Approximate values: calculated results with some random noise added.

At the approximate r²SCAN level, the vacancy formation energy for diffusion of the Ge_Ti-V_Ti complex in hcp titanium (No. 194) is 2.65 eV.
Approximate r²SCAN predicts the vacancy formation energy for diffusion of the Mo_Ru-V_Ru complex in hcp elemental ruthenium (No. 194) to be 2.7 eV.
Applied to diffusion of the Ru_Ti-V_Ti complex in hcp titanium (No. 194), approximate r²SCAN gives the vacancy formation energy as 2.07 eV.
For reference, the approximate r²SCAN vacancy formation energy for diffusion of the Cr_Ag-V_Ag complex in fcc metallic silver (No. 225) is about 0.30 eV.
With the approximate r²SCAN functional, the vacancy formation energy for diffusion of the Ta_Ni-V_Ni complex in fcc nickel (No. 225) works out to 1.99 eV.
In the case of diffusion of the Zr_W-V_W complex in bcc wolfram (No. 229), the vacancy formation energy from approximate r²SCAN is 3.34 eV.
Approximate r²SCAN | diffusion of the Mn_Ni-V_Ni complex in fcc nickel (No. 225) | vacancy formation energy | about 1.53 eV
Approximate r²SCAN vacancy formation energy for diffusion of the Ge_Ir-V_Ir complex in fcc iridium (No. 225): 1.91 eV.
Approximate r²SCAN vacancy formation energy for diffusion of the Mo_Ag-V_Ag complex in fcc metallic silver (No. 225): about 0.92 eV.
The entry for Nb migration by the vacancy mechanism in Au (Fm-3m, fcc, on Au's site, paired with a vacancy of Au) records the approximate r²SCAN vacancy formation energy as 0.10 eV.
Here the vacancy formation energy for Ru migration by the vacancy mechanism in W (Im-3m, bcc, on W's site, paired with a vacancy of W) is given by approximate r²SCAN as about 3.67 eV.
In the case of diffusion of the Ti_Nb-V_Nb complex in bcc columbium (No. 229), the vacancy formation energy from approximate r²SCAN is about 3.17 eV.
Question: For diffusion of the Mg_Cu-V_Cu complex in fcc copper (No. 225), what is the vacancy formation energy in approximate r²SCAN? Answer: 0.82 eV.
Density functional theory with approximate r²SCAN puts the vacancy formation energy for diffusion of the Mg_Ir-V_Ir complex in fcc iridium (No. 225) at about 1.52 eV.
For a system consisting of diffusion of the Re_Ir-V_Ir complex in fcc iridium (No. 225), the approximate r²SCAN vacancy formation energy is 1.54 eV.
For diffusion of the Ga_Ti-V_Ti complex in hcp titanium (No. 194), we find the approximate r²SCAN vacancy formation energy to be 2.55 eV.
